Estimates, from a fitted model

For comparison, MgSnAs$_2$ (I$\bar{4}$2d) has an ML-estimated electron effective mass of 0.080 m₀.